Surrogate-model predictions for possibly hypothetical materials (not calculations)

We ran ML-r²SCAN on tetragonal manganese cobalt antimonide MnCo9Sb2 in P4/mmm and found that its logarithmic volume derivative of the magnetic moment is 0.7. When tetragonal La2Mn9Si6Ni7 in I4/mmm is calculated with ML-r²SCAN, the logarithmic volume derivative of the magnetic moment is 0.9. When RuO5 in C2/c is calculated with ML-r2SCAN+rVV10, the logarithmic volume derivative of the magnetic moment is 0.2. When hexagonal manganese silicide MnSi in P6/mmm is calculated with ML-r²SCAN, the logarithmic volume derivative of the magnetic moment is 1.3. When Sr2PtIr3Sb4 in P-4m2 is calculated with ML-r²SCAN, the logarithmic volume derivative of the magnetic moment is 2.7. When monoclinic FeS3O9 in Cc is calculated with ML-r2SCAN+U, the logarithmic volume derivative of the magnetic moment is 0.0. We ran ML-r²SCAN on Mg2ZrNi9 in R-3m and found that its logarithmic volume derivative of the magnetic moment is 1.8. When rhombohedral iridium zinc iron oxide Ir2ZnFeO6 in R3 is calculated with ML-r2SCAN+U, the logarithmic volume derivative of the magnetic moment is 0.1. When monoclinic Cu-Zn-Pt compound Cu3Zn2Pt in Cm is calculated with ML-r²SCAN, the logarithmic volume derivative of the magnetic moment is 1.4. When monoclinic indium vanadium oxide In2V3O9 in P2_1 is calculated with ML-r2SCAN+U, the logarithmic volume derivative of the magnetic moment is 0.3. When cubic nickel aluminum vanadium selenide NiAlV4Se8 in F-43m is calculated with ML-r²SCAN, the logarithmic volume derivative of the magnetic moment is 0.6. We ran ML-r2SCAN+rVV10 on monoclinic rhodium vanadium telluride RhVTe4 in Cm and found that its logarithmic volume derivative of the magnetic moment is 0.9. We ran ML-r²SCAN on rhombohedral Co-Ni-Y compound Co2Ni2Y in R3m and found that its logarithmic volume derivative of the magnetic moment is 1.0. We ran ML-r²SCAN on tetragonal Eu-Zr-Zn compound Eu2ZrZn5 in I4/mmm and found that its logarithmic volume derivative of the magnetic moment is 0.1. When NbMn4Sb2 in P42/mnm is calculated with ML-r²SCAN, the logarithmic volume derivative of the magnetic moment is 0.9. When orthorhombic Zr8Co7SbMo8O8 in Pmmm is calculated with ML-r²SCAN, the logarithmic volume derivative of the magnetic moment is 2.4. We ran ML-r2SCAN+U on Mg2FeAl2Si3O12(OH) in P21/m and found that its logarithmic volume derivative of the magnetic moment is 0.0. When orthorhombic Fe-Co-Zn-Pt compound FeCoZnPt in Pmmm is calculated with ML-r²SCAN, the logarithmic volume derivative of the magnetic moment is 0.5. We ran ML-r²SCAN on hexagonal zirconium rhenium silicide Zr6ReSi2 in P-62m and found that its logarithmic volume derivative of the magnetic moment is 5.8. When tetragonal scandium manganese oxide Sc2MnO4 in I4/mmm is calculated with ML-r2SCAN+U, the logarithmic volume derivative of the magnetic moment is 0.1. We ran ML-r²SCAN on BaCu4P10 in R3m and found that its logarithmic volume derivative of the magnetic moment is 0.9. When Hf2Os21Pt6 in P-42m is calculated with ML-r²SCAN, the logarithmic volume derivative of the magnetic moment is 6.6. When tetragonal Sr-In-Ga-Cu compound Sr6In3Ga3Cu in P4/nmm is calculated with ML-r²SCAN, the logarithmic volume derivative of the magnetic moment is 0.6. When IrAg2Sn8 in P-1 is calculated with ML-r²SCAN, the logarithmic volume derivative of the magnetic moment is 2.2. We ran ML-r²SCAN on tetragonal Mn-Pb-Zn compound MnPbZn2 in P4/mmm and found that its logarithmic volume derivative of the magnetic moment is 0.6. We ran ML-r²SCAN on trigonal Cr-Co-Ni-Pt compound Cr2Co5Ni3Pt2 in P3 and found that its logarithmic volume derivative of the magnetic moment is 1.1. When tetragonal Mn-Rh-Bi compound MnRh6Bi in P4/mmm is calculated with ML-r²SCAN, the logarithmic volume derivative of the magnetic moment is 0.7. When monoclinic silver cobalt sulfide Ag4CoS8 in C2/m is calculated with ML-r²SCAN, the logarithmic volume derivative of the magnetic moment is 1.6. When orthorhombic zinc vanadium oxide ZnV2O4 in C222_1 is calculated with ML-r2SCAN+U, the logarithmic volume derivative of the magnetic moment is 0.2. We ran ML-r2SCAN+U on Mn2Pt2O7 in Fd-3m and found that its logarithmic volume derivative of the magnetic moment is 0.5. We ran ML-r2SCAN+U on Sr3NiO4 in I-43m and found that its logarithmic volume derivative of the magnetic moment is 0.1. When tetragonal barium erbium manganese oxide BaErMn2O5 in P4/nmm is calculated with ML-r2SCAN+U (remark: 4f moments left out), the logarithmic volume derivative of the magnetic moment is 0.2.